- Zn$_{0.58}$Si$_{0.19}$Ge$_{0.14}$W$_{0.09}$O$_{1.51}$ glass: ML-DFT-r2SCAN (remark: a learned potential made the glass) static dielectric constant 10.1
- S$_{0.35}$Ge$_{0.31}$Nb$_{0.21}$Si$_{0.13}$ glass: ML-DFT-r2SCAN (remark: a learned potential made the glass) static dielectric constant 17.4